{"formula": "rhombohedral Cr2GeSiS6", "sg": "R3", "xc": "ML-DFT (r2SCAN)", "energy of the next same-spin conduction band above the lowest conduction band [eV]": 0.2}